HfTe2–InSe monolayer interface by ML-r2SCAN+rVV10 → unrelaxed work of separation W_sep 0.26 J m-2
Al16C8SeS7 [I-4], selenium self-interstitial (Se_i) by ML-r2SCAN with HSE06 band edges (remark: further charges may be stable) → transition level ε(+/0) measured from the VBM 1.17 eV
MnCH·CH3 [P21/c] by ML-r2SCAN+U+rVV10 → B0 21.3 GPa
FeSi4 [Im-3m], (110)-oriented surface by ML-r²SCAN → work function 4.62 eV